These calculated values have been blurred a little, so none is exact

We ran approximate HSE06 on substitutional Si on the Ge site and a vacant Ge site side by side in diamond-cubic Ge (Fd-3m) and found that its binding energy evaluated at mid-gap is -0.3 eV.
We ran approximate HSE06 on Li on Ga's site next to N on O's site in β-Ga2O3 and found that its binding energy associated with Li_Ga(-2) + N_O(-1) → Li_Ga–N_O(-3) is -1.67 eV.
We ran approximate HSE06 on N at a site normally held by O adjacent to Y substituting for Zr in monoclinic ZrO2 and found that its association energy for N_O(-1) + Y_Zr(-1) → N_O–Y_Zr(-2) is -0.42 eV.
When a complex of substitutional chlorine on the selenium sublattice and a Mo_W substitution in 2H-WSe2 is calculated with approximate HSE06, the pair binding energy at total charge 0 is 0.78 eV.
We ran approximate HSE06 on the nearest-neighbour configuration of the Al_Ga substitutional defect and interstitial O in InGaZnO4 (P2/m) (an ordered alloy) and found that its binding energy, neutral complex from neutral partners is 0.31 eV.
When one H atom in an interstitial position and Sn occupying one In site on neighbouring sites in CuAu-I ordered InGaAs2 (P-4m2) (an ordered alloy) is calculated with approximate HSE06, the pair binding energy at total charge +2 is -0.49 eV.
We ran approximate HSE06 on a silicon atom occupying an yttrium site next to a hydrogen atom at an interstitial site in bixbyite Y2O3 and found that its binding energy with the Fermi level at mid-gap is 0.66 eV.
We ran approximate HSE06 on the H interstitial directly beside the H_i defect in bixbyite Sc2O3 and found that its binding energy (positive if they attract) (H_i(-1) + H_i(-1) → H_i–H_i(-2)) is -0.57 eV.
When a nearest-neighbor pair of an O atom at an interstitial site and substitutional Si on the Hf sublattice in m-HfO2 is calculated with approximate HSE06, the binding energy (attraction positive) for Si_Hf(0) + O_i(+2) → Si_Hf–O_i(+2) is 0.96 eV.
When the V_Cu-V_Cu pair in cuprite Cu2O is calculated with approximate HSE06 (remark: the host may rearrange around v_Cu(0)), the binding energy, neutral complex from neutral partners is 0.41 eV.
We ran approximate HSE06 on Ca on Al's site next to a vacancy of N in wurtzite AlN and found that its defect-pair binding energy for Ca_Al(0) + v_N(+2) → Ca_Al–v_N(+2) is 2.94 eV.
When the F_O-Ti_Hf complex in Hf0.5Zr0.5O2 in hafnia's polar orthorhombic form, with Hf and Zr in alternate (001) planes is calculated with approximate HSE06, the pair binding energy at total charge +1 is 0.46 eV.
We ran approximate HSE06 on the nearest-neighbour configuration of one Ga atom in place of a host Si atom and C at a site normally held by Si in alpha-quartz SiO2 (P3221) and found that its complex binding energy with E_F at mid-gap is 0.2 eV.
When the 1NN complex of substitutional N on the Si site with the Zn_Si substitutional defect in diamond cubic Si (Fd-3m) is calculated with approximate HSE06, the binding energy of the complex formed via N_Si(0) + Zn_Si(-1) → N_Si–Zn_Si(-1) is 2.03 eV.
We ran approximate HSE06 on P substituting for Si directly beside Ge on the Si sublattice in β-Si3N4 (P63/m) and found that its energy lowering upon pairing, Ge_Si(0) + P_Si(+1) → Ge_Si–P_Si(+1) is 0.08 eV.
We ran approximate HSE06 on P on C's site next to P on Si's site in 4H-SiC and found that its energy gain upon P_C(+1) + P_Si(+1) + 2 e⁻ → P_C–P_Si(0) is 0.92 eV.